These calculated values have been blurred a little, so none is exact

Task: estimate the approximate HSE06 result for substitutional yttrium on the hafnium sublattice beside strontium at a hafnium site in Hf0.5Zr0.5O2 in hafnia's polar orthorhombic form, with Hf and Zr in alternate (001) planes.
Answer: binding energy (positive if they attract) (between neutral defects) 0.01 eV